Estimates for ideal, clean interfaces

When P41212 MgAs4(100) on I4/mmm K2HgO2(001) is calculated with ML-predicted r²SCAN+rVV10, the W$_{sep}$ is 0.49 J m⁻².